# Values estimated by a neural network for materials that may not exist (not simulated directly)

Calculations on a-Hf0.74Si0.26O0.94N0.71 with ML-r2SCAN with HSE06's shift (remark: a learned potential made the glass; this method failed a lab check) yield a predicted band gap energy by the Tauc method of 3.67 eV.

Calculations on amorphous ZrO2/La2O3-doped HfO2 (11.3 mol% ZrO2 and 2.6 mol% La2O3) with ML-r2SCAN with HSE06's shift (remark: a learned potential made the glass; this method failed a lab check) yield a predicted band gap energy by the Tauc method of 5.39 eV.

With ML-r2SCAN with HSE06's shift, we obtain for a-Si0.46Sr0.25B0.22Mg0.07O0.11N0.97 (remark: a learned potential made the glass; this method failed a lab check) a predicted band gap energy by the Tauc method of 4.04 eV.

Calculations on amorphous As27Ge7Se66 with ML-r2SCAN with HSE06's shift (remark: a learned potential made the glass; this method failed a lab check) yield a predicted band gap energy by the Tauc method of 1.66 eV.

With ML-r2SCAN with HSE06's shift, we obtain for a-HfO2-SiO2-Lu2O3 (32 mol% SiO2 and 3.1 mol% Lu2O3, balance HfO2) (remark: a learned potential made the glass; this method failed a lab check) a predicted band gap energy by the Tauc method of 5.77 eV.

Calculations on amorphous Zr30Nb30Ta29As11 oxide with ML-r2SCAN with HSE06's shift (remark: a learned potential made the glass; this method failed a lab check) yield a predicted band gap energy by the Tauc method of 4.42 eV.

With ML-r2SCAN with HSE06's shift, we obtain for a-SiO2-ZnO-GeO2 (28 mol% ZnO and 6 mol% GeO2, balance SiO2) (remark: a learned potential made the glass; this method failed a lab check) a predicted band gap energy by the Tauc method of 4.78 eV.

Calculations on a-Te90Sn7Sb3 with ML-r2SCAN with HSE06's shift (remark: a learned potential made the glass; this method failed a lab check) yield a predicted band gap energy by the Tauc method of 0.34 eV.

With ML-r2SCAN with HSE06's shift, we obtain for amorphous Bi2O3/GeO2-doped TiO2 (14.3 mol% Bi2O3 and 5.7 mol% GeO2) (remark: a learned potential made the glass; this method failed a lab check) a predicted band gap energy by the Tauc method of 3.76 eV.

With ML-r2SCAN with HSE06's shift, we obtain for amorphous La54Ti33Ge13 oxide (remark: a learned potential made the glass; this method failed a lab check) a predicted band gap energy by the Tauc method of 4.70 eV.

Calculations on amorphous Si59N34B7 oxynitride with 50% N with ML-r2SCAN with HSE06's shift (remark: a learned potential made the glass; this method failed a lab check) yield a predicted band gap energy by the Tauc method of 4.34 eV.

Calculations on a-Sb91Ge6In3 with ML-r2SCAN with HSE06's shift (remark: a learned potential made the glass; this method failed a lab check) yield a predicted band gap energy by the Tauc method of 0.36 eV.

Calculations on a-B0.57Al0.43O0.57N0.62 with ML-r2SCAN with HSE06's shift (remark: a learned potential made the glass; this method failed a lab check) yield a predicted band gap energy by the Tauc method of 4.83 eV.

Calculations on amorphous Ga57Co25W15Sn3 oxide with ML-r2SCAN with HSE06's shift (remark: a learned potential made the glass; this method failed a lab check) yield a predicted band gap energy by the Tauc method of 4.02 eV.

Calculations on amorphous ZrO2/Nb2O5-doped ZnO (19.6 mol% ZrO2 and 3.1 mol% Nb2O5) with ML-r2SCAN with HSE06's shift (remark: a learned potential made the glass; this method failed a lab check) yield a predicted band gap energy by the Tauc method of 3.43 eV.

Calculations on a-Ga35Se35Sb25As5 with ML-r2SCAN with HSE06's shift (remark: a learned potential made the glass; this method failed a lab check) yield a predicted band gap energy by the Tauc method of 0.77 eV.

Calculations on a-SiO2-B2O3-Al2O3 (16.9 mol% B2O3 and 8.1 mol% Al2O3, balance SiO2) with ML-r2SCAN with HSE06's shift (remark: a learned potential made the glass; this method failed a lab check) yield a predicted band gap energy by the Tauc method of 7.59 eV.

With ML-r2SCAN with HSE06's shift, we obtain for amorphous S13Se58Ti29 (remark: a learned potential made the glass; this method failed a lab check) a predicted band gap energy by the Tauc method of 1.63 eV.

With ML-r2SCAN with HSE06's shift, we obtain for a-SiO2-ZrO2-Al2O3 (25.9 mol% ZrO2 and 8.1 mol% Al2O3, balance SiO2) (remark: a learned potential made the glass; this method failed a lab check) a predicted band gap energy by the Tauc method of 5.82 eV.

Calculations on amorphous Hf74Ca26 oxynitride with 80% N with ML-r2SCAN with HSE06's shift (remark: a learned potential made the glass; this method failed a lab check) yield a predicted band gap energy by the Tauc method of 2.87 eV.

With ML-r2SCAN with HSE06's shift, we obtain for amorphous SiO2/P2O5-doped MgO (8.4 mol% SiO2 and 5.3 mol% P2O5) (remark: a learned potential made the glass; this method failed a lab check) a predicted band gap energy by the Tauc method of 4.96 eV.

With ML-r2SCAN with HSE06's shift, we obtain for a-SiO2-GeO2-SrO (29 mol% GeO2 and 21 mol% SrO, balance SiO2) (remark: a learned potential made the glass; this method failed a lab check) a predicted band gap energy by the Tauc method of 5.41 eV.

With ML-r2SCAN with HSE06's shift, we obtain for amorphous Nb70Pb16Ti14 oxide (remark: a learned potential made the glass; this method failed a lab check) a predicted band gap energy by the Tauc method of 4.00 eV.

Calculations on amorphous MgO-doped HfO2 (17 mol% MgO) with ML-r2SCAN with HSE06's shift (remark: a learned potential made the glass; this method failed a lab check) yield a predicted band gap energy by the Tauc method of 5.55 eV.